* tetragonal NbAgAu$_2$ (space group P4/mmm, No. 123): ML-DFT-r2SCAN Debye temperature θ$_D$ 229 K
* cubic Tb$_3$Pd$_3$Sb$_4$ (space group I-43d, No. 220): ML-DFT-r2SCAN Debye temperature θ$_D$ 233 K
* Zn8Ni3PdAu12 (space group P-3m1): ML-DFT-r2SCAN Debye temperature θ$_D$ 186 K
* monoclinic Ta$_2$V$_4$Si$_3$C$_3$ (space group C2/c, No. 15): ML-DFT-r2SCAN Debye temperature θ$_D$ 575 K
* tetragonal ThTaCr$_3$Pt$_{12}$W$_2$ (space group P4/mmm, No. 123): ML-DFT-r2SCAN Debye temperature θ$_D$ 306 K
* Ce2DyMoO6 (space group P21/c): ML-r2SCAN+U Debye temperature θ$_D$ 405 K
* SrTaSbO6 (space group P-31c): ML-DFT-r2SCAN Debye temperature θ$_D$ 376 K
* monoclinic Sr$_5$MnS$_6$ (space group C2/m, No. 12): ML-r2SCAN+U Debye temperature θ$_D$ 338 K
* YZn13 (space group Fm-3c): ML-DFT-r2SCAN Debye temperature θ$_D$ 351 K
* triclinic Y$_7$MgZr$_8$N$_{16}$ (space group P-1, No. 2): ML-DFT-r2SCAN Debye temperature θ$_D$ 683 K
* trigonal Ba$_2$(BO$_3$)I (space group P-3m1, No. 164): ML-DFT-r2SCAN Debye temperature θ$_D$ 233 K
* tetragonal YCo$_2$La$_2$ (space group I4/mmm, No. 139): ML-DFT-r2SCAN Debye temperature θ$_D$ 183 K
* orthorhombic MgIn$_8$NiPd$_4$ (space group Aem2, No. 39): ML-DFT-r2SCAN Debye temperature θ$_D$ 237 K
* cubic TiInRh$_6$N (space group Fm-3m, No. 225): ML-DFT-r2SCAN Debye temperature θ$_D$ 445 K
* NbO (space group P63/mmc): ML-DFT-r2SCAN Debye temperature θ$_D$ 644 K
* tetragonal Sr$_2$Au$_3$ZnSb$_4$ (space group P-4m2, No. 115): ML-r2SCAN+rVV10 Debye temperature θ$_D$ 152 K